Surrogate-model predictions

Interstitial In (In_{i}) diffusion in tetragonal tin monoxide (space group P4/nmm, tetragonal) (tetragonal, q = +1) was studied in estimated r²SCAN, where its migration barrier equals 0.68 eV.

Within estimated r²SCAN, Zr migration by the interstitial mechanism in GaP (space group F-43m) (zinc-blende, charge +2) is found to have a migration barrier of 1.59 eV.

Au migration by the interstitial mechanism in GaN (space group P63mc) (wurtzite, charge -1) was studied in ML-r²SCAN, where its migration barrier equals 0.92 eV.

Ga migration by the interstitial mechanism in ZnTe (space group F-43m) (zinc-blende, charge 0) was studied in surrogate HSE06, where its migration barrier equals 0.99 eV.

Within ML-predicted r²SCAN, interstitial C (C_{i}) diffusion in tetragonal germanium dioxide (space group P42/mnm, tetragonal) (rutile, q = 0) is found to have a migration barrier of 1.53 eV.

Within ML-estimated r²SCAN, interstitial W (W_{i}) diffusion in cubic zinc sulfide (space group F-43m, cubic) (zinc-blende, q = +2) is found to have a migration barrier of 1.14 eV.

Migration of the F_{O}–Vac_{O} pair in cubic scandium oxide (space group Ia-3, cubic) (bixbyite, q = +1) was studied in ML-predicted HSE06, where its migration barrier equals 2.37 eV.

Within estimated r²SCAN, interstitial Y (Y_{i}) diffusion in hexagonal aluminum nitride (space group P63mc, hexagonal) (wurtzite, q = +3) is found to have a migration barrier of 1.63 eV.

Interstitial Co (Co_{i}) diffusion in cubic silicon carbide (space group F-43m, cubic) (3C, q = 0) was studied in ML-predicted r²SCAN, where its migration barrier equals 1.77 eV.

Within estimated HSE06, migration of the W_{In}–Vac_{In} pair in cubic indium phosphide (space group F-43m, cubic) (zinc-blende, q = 0) is found to have a migration barrier of 2.24 eV.

Within surrogate r²SCAN, Si migration by the interstitial mechanism in ZnO (space group P63mc) (wurtzite, charge +2) is found to have a migration barrier of 0.97 eV.

Interstitial Fe (Fe_{i}) diffusion in rhombohedral yttrium oxyfluoride (space group R-3m, rhombohedral) (rhombohedral, q = 0) was studied in estimated r²SCAN, where its migration barrier equals 1.72 eV.

Migration of the N_{O}–Vac_{O} pair in monoclinic gallium oxide (space group C2/m, monoclinic) (β-phase, q = +3) was studied in ML-estimated r²SCAN, where its migration barrier equals 1.78 eV.

Interstitial Au (Au_{i}) diffusion in monoclinic zirconia (space group P21/c, monoclinic) (monoclinic, q = +1) was studied in ML-estimated HSE06, where its migration barrier equals 2.39 eV.

Within ML-HSE06, interstitial Mn (Mn_{i}) diffusion in tetragonal hafnium silicate (space group I41/amd, tetragonal) (zircon-type, q = 0) is found to have a migration barrier of 0.62 eV.

Within surrogate HSE06, Cr migration by the interstitial mechanism in Y3Al5O12 (space group Ia-3d) (garnet, charge 0) is found to have a migration barrier of 0.75 eV.

Migration of the Se_{Te}–Vac_{Te} pair in cubic cadmium telluride (space group F-43m, cubic) (zinc-blende, q = 0) was studied in ML-predicted r²SCAN, where its migration barrier equals 1.66 eV.

Interstitial F (F_{i}) diffusion in orthorhombic nickel monosilicide (space group Pnma, orthorhombic) (orthorhombic) was studied in ML-estimated r²SCAN, where its migration barrier equals 0.54 eV.

Migration of the C_{As}–Vac_{As} pair in cubic gallium arsenide (space group F-43m, cubic) (zinc-blende, q = -2) was studied in ML-r²SCAN, where its migration barrier equals 2.58 eV.

Interstitial Cu (Cu_{i}) diffusion in cubic silicon (space group Fd-3m, cubic) (diamond-cubic, q = -1) was studied in ML-HSE06, where its migration barrier equals 0.55 eV.

Within estimated HSE06, Fe migration by the interstitial mechanism in HfO2 (space group P21/c) (monoclinic, charge +3) is found to have a migration barrier of 3.09 eV.

Migration of the N_{Rh}–Vac_{Rh} pair in cubic rhodium (space group Fm-3m, cubic) (fcc) was studied in ML-estimated r²SCAN, where its migration barrier equals 1.26 eV.

Interstitial Mn (Mn_{i}) diffusion in rhombohedral lithium tantalate (space group R3c, rhombohedral) (rhombohedral, q = 0) was studied in ML-estimated r²SCAN, where its migration barrier equals 0.84 eV.

Within ML-predicted r²SCAN, migration of the F_{O}–Vac_{O} pair in hexagonal beryllium oxide (space group P63mc, hexagonal) (wurtzite, q = +3) is found to have a migration barrier of 1.84 eV.